Task: estimate the ML-r2SCAN result for a neutral S-site vacancy (V(S)) in MnS4Sb2 (space group C2/m) (at the S-rich extreme).
Answer: change in net magnetic moment 0.0 μ_B

Q: What does ML-r2SCAN give for a neutral B-site vacancy (V(B)) in B3BeTi2 (space group P6/mmm) (at the B-rich extreme)?
A: The change in net magnetic moment is 0.0 μ_B.

Task: estimate the ML-r2SCAN+rVV10 result for a neutral Ba vacancy in BaSrGa2Se5 (space group Pca21) (Ba-rich).
Answer: change in net magnetic moment 0.0 μ_B

Q: What does ML-r2SCAN give for a neutral Ni vacancy in BaNiSi (space group P213) (Ni-rich)?
A: The change in net magnetic moment is 0.0 μ_B.